Estimates, from a fitted model

# ML-estimated formation enthalpy [eV atom⁻¹]; ML-estimated Debye θ [K]
SbAg2: 0.01, 186
CaTiGaO4F: -3.11, 506
Pd5Ta3: -0.38, 304
Pd3S2: -0.33, 271
HoO2: -3.39, 422
GaF2: -2.61, 269
Li3Bi2Cl9: -1.43, 196
CMo5: -0.04, 445
CuSb: -0.03, 241
Sn0.08Zr0.92Br3.23: -1.59, 142
O3Pt0.94La0.06: -0.40, 296
cubic S4Sc3 [Fd-3m]: -2.18, 436
In6Sn3N2: 0.03, 182
HgSeS4: -0.08, 168
hexagonal KTbH4 [P-6]: -0.52, 324
ErS2: -1.93, 305
Tl6Ba8OF32: -3.09, 235
Al3S3(VS4): -1.15, 323
orthorhombic Sc3NS3 [Pnma]: -2.16, 435
ErGdO3: -3.86, 398
Ca2Ag2As4S11: -0.58, 231
LaY0.7Nd0.3Te3: -1.70, 199
Al2FeGe4Se6S2: -0.57, 230
Mo2TiH4O10: -1.87, 349
Mn2.94Ge0.92Sn0.08: -0.14, 379
I2O7: -0.14, 275
TbOF: -4.21, 405
Ba3Hf2F14: -4.17, 270
Ba0.23Sr0.77Pb3: -0.43, 133
cubic LuPd2 [Fd-3m]: -0.86, 245
EuNO4: -1.69, 319
NaGdSe2: -1.90, 235